Q: What does ML-r2SCAN with HSE06 band edges give for Mn on the Cu site (Mn_{Cu}) in Cu2InAlS4 [I-42m] (in the growth regime where the defect forms most readily) (remark: further charges may be stable)?
A: The formation energy (EF = Eg/2) is 0.14 eV.

Task: estimate the ML-GW (G0W0@r2SCAN) result for Al2SiTe [R3c].
Answer: predicted band gap Eg 1.73 eV

Q: What does an ML model of a dielectric-dependent hybrid + spin-orbit coupling give for LaAl0.25Sc0.75O3/LaScO3 on LSAT(001) (remark: this method failed a lab check)?
A: The band offset CBM(LaScO3) − CBM(LaAl0.25Sc0.75O3) is -0.10 eV.

Task: estimate the ML-r2SCAN+rVV10 with HSE06 band edges result for monolayer PdSe2 on a Cu(100) electrode (remark: this method failed a lab check).
Answer: n-type Schottky barrier height 0.89 eV

Q: What does ML-DFT (r2SCAN) give for CaNiGe(10-13) [P6_3/mmc]?
A: The surface energy is 1.04 J m-2.

Task: estimate the ML-hybrid DFT (HSE06) result for CaIr2P2 [I4/mmm].
Answer: predicted band gap Eg 0.00 eV

Q: What does ML-DFT (r2SCAN) give for Ba2ZnSnS5 [Cmc21]?
A: The hole effective mass is 1.39 mₑ.

Q: What does ML-DFT (r2SCAN) give for hydrogen in silver at 500 K?
A: The intergranular segregation free energy is 0.00 eV.

Q: What does ML-DFT (r2SCAN) give for ZrMo2 on 4H-SiC(0001)?
A: The γ_int is 0.44 J m-2.

Task: estimate the ML-r2SCAN+rVV10 with HSE06 band edges result for a vacant As site (Va_{As}) in MgGeAs2 [I-42d] (remark: further charges may be stable).
Answer: E(0/-) - E_VBM 0.60 eV

Task: estimate the ML model of a dielectric-dependent hybrid + spin-orbit coupling result for a β-AlIn0.5Ga0.5O3/β-(Al0.25Ga0.75)2O3 heterostructure, coherently strained to (−201)-oriented β-Al0.5In0.5GaO3 (remark: this method failed a lab check).
Answer: band offset VBM(β-AlIn0.5Ga0.5O3) − VBM(β-Al0.5Ga1.5O3) 0.09 eV

Q: What does ML-DFT (r2SCAN) give for Sr2LaSc8Ni3Pd2 [P4_2/mmc]?
A: The Drude plasma energy ħΩ_p is 2.15 eV.

Q: What does ML-hybrid DFT (HSE06) give for I on the Te site (I_{Te}) in InGeTe3 [P-31m] (remark: further charges may be stable)?
A: The E(+/0) - E_VBM is 0.99 eV.

Task: estimate the ML-HSE06 + spin-orbit coupling result for an Al0.3125Ga0.6875As0.4375P0.5625/GaAs heterostructure, coherently strained to (001)-oriented GaAs (remark: this method failed a lab check).
Answer: band offset VBM(Al0.3125Ga0.6875As0.4375P0.5625) − VBM(GaAs) -0.35 eV

Task: estimate the ML-DFT-PBEsol result for Hf3Ta2Si6S [Pmmn].
Answer: bulk modulus B 163 GPa

Q: What does ML-DFT (r2SCAN) give for non-crystalline Si0.74Ge0.13B0.13O1.935 (remark: a learned potential made the glass)?
A: The static relative permittivity εr is 3.91.

Q: What does ML-hybrid DFT (HSE06) give for Y2Hf3N6 [Imma]?
A: The ε∞ is 7.51.

Q: What does ML-r2SCAN+U give for Ba4CaBe2V4F28 [C2]?
A: The predicted band gap Eg is 1.48 eV.

Task: estimate the ML-r2SCAN on a learned potential's paths result for vacancy-mediated Al self-diffusion in ZrAl2 [P6/mmm] (path: the easiest).
Answer: diffusion energy barrier 0.58 eV

Q: What does ML-DFT (r2SCAN) give for RbPO2 [C2/c]?
A: The formation enthalpy is -1.94 eV per atom.

Task: estimate the ML-DFT (r2SCAN) result for Ga8Fe(21-31) [R-3].
Answer: surface energy 0.62 J m-2

Q: What does ML-DFT (r2SCAN) give for RhInSn [F-43m]?
A: The intrinsic resistivity at 300 K is 9.9 μΩ cm.

Task: estimate the ML-hybrid DFT (HSE06) result for Mn on the Mo site (Mn_{Mo}) in CaMoTeO6 [P-42_1m] (remark: further charges may be stable).
Answer: E(+/0) - E_VBM 0.85 eV

Q: What does an ML model of a learned potential give for non-crystalline As32Ge40S7Se21?
A: The density is 4.59 g/cc.